Rough figures, taken from calculations and perturbed at random.

Here the charge-state transition level (−2/−3) referenced to the VBM for the (N_O + v_O) complex in monoclinic hafnium dioxide (remark: at or just beyond a band edge in HSE06) is given by approximate PBE0 as 6.30 eV.
With exchange and correlation described by approximate r²SCAN, the relative energy of the most stable configuration found at 4.77 Å separation (q = -2, closest pair set to zero) for the (C_S + Se_S) complex in molybdenite (molybdenum(IV) sulfide) (P6₃/mmc) (remark: C_S–Se_S(-2) has its parts in two layers) is -0.04 eV.
Entry for the monoclinic Cu₂GeS₃(010)/zinc-blende AlSb(110) heterojunction: approximate r2SCAN+rVV10 with HSE06 band edges valence-band offset (Cu₂GeS₃ minus AlSb) = about -0.2 eV.
Within the approximate HSE06 with spin–orbit coupling approximation, the valence-band offset (In₀.₁₈₇₅Al₀.₈₁₂₅As₀.₄₃₇₅P₀.₅₆₂₅ minus AlAs₀.₆₈₇₅P₀.₃₁₂₅) for an In₀.₁₈₇₅Al₀.₈₁₂₅As₀.₄₃₇₅P₀.₅₆₂₅/AlAsP (P content 31.25%) heterostructure grown on GaAs(001) takes the value 0.17 eV.
With approximate r²SCAN, the ΔE_seg (bulk Si → interface) for interstitial F at the Ge/Si(111) interface (impurity sheet density 1.95×10¹⁴ cm⁻²) (remark: another sort of site lies lower) is 0.0 eV.
Approximate r²SCAN predicts the E_rel of an interstitial in the Si₀.₅Ge₀.₅ interior vs. the main interface site for O_i at the Si₀.₅Ge₀.₅/Si(111) heterointerface (impurity sheet density 1.95×10¹⁴ cm⁻²) (remark: the alloy is an ordered stand-in) to be -0.1 eV.
The per-defect segregation energy obtained with approximate LDA (VASP, on a learned potential's structure, grain ang: 15, mesh ang: 48, relaxed ang: 9) for the Rh Σ11(113) GB with P substituted at its most open site is -0.7 eV.
Evaluating the charge-state transition level (−1/−2) under the CBM for the (Hf_Al + Li_Al) complex in wurtzite aluminium nitride (P6₃mc) (remark: at or just beyond a band edge in HSE06) with approximate HSE gives about -0.45 eV.
System: As substituting for Si on the film side of the interface between Si and amorphous Ti₀.₅₀Si₀.₅₀ (sample 7, site 3, coordinated by 7 Ti and 1 Si); functional: approximate HSE06 with spin–orbit coupling; E_seg relative to the bulk: about -1.0 eV.
The approximate HSE metastable donor ionization energy (+1/0) for the (C_N + Zn_Al) complex in w-aluminium nitride is about 5.25 eV.
Result for the S-doped Cu Σ27(115) grain boundary (compact substitutional site), approximate r²SCAN level, per-defect segregation energy: about -0.3 eV.
When the (N_B + Hᵢ) complex in h-boron nitride is treated with approximate HSE, the charge-state transition level (+1/0) referenced to the VBM is 2.75 eV.
What does approximate r²SCAN give for the association energy for Ge_Si[0] + Cuᵢ[+1] -> (Ge_Si-Cuᵢ)[+1] (positive if bound) of the (Ge_Si + Cuᵢ) complex in diamond cubic elemental silicon? 0.1 eV.
The Φ_Bn shift for Ga substituting for Si in plane 3 (site 2, 4 Si neighbors) at the a-Ti₀.₅₀Si₀.₅₀/Si interface, sample 1, according to approximate r2SCAN (VASP, relaxed), is about 0.36 eV.
Next is the (Hf_In + v_O) complex in indium gallium zinc oxide (P2/m, ordered alloy), where approximate HSE puts the metastable charge-state transition level (+3/+2) under the CBM at about 0.7 eV.
The approximate HSE number for the association energy for O_P[0] + Hᵢ[+1] + e⁻ -> (O_P-Hᵢ)[0] (positive if bound) of the (O_P + Hᵢ) complex in zinc-blende indium monophosphide (remark: O_P–H_i(0) has rearranged away from the named sites) is about 1.65 eV.
